Estimates, from a fitted model

Columns: ML-estimated heat of formation [eV/atom]; ML-estimated characteristic Debye temperature [kelvin]; ML-estimated elastic modulus [GPa]; ML-estimated bulk modulus B [gigapascals]
Sn2CeO6 | -2.5, 450, 195, 161
Er2CaO4 | -3.7, 410, 168, 124
Ta2S5 (P63/mmc) | -1.0, 220, 65, 40.2
GdKO2 | -3.0, 370, 121, 80
KAl6Ge3IO18 | -2.6, 540, 155, 112
KCH2 | -0.18, 290, 19.9, 14.4
ZrMo | -0.12, 290, 122, 149
Ga3KI10Cl2 | -0.8, 110, 13.5, 10.1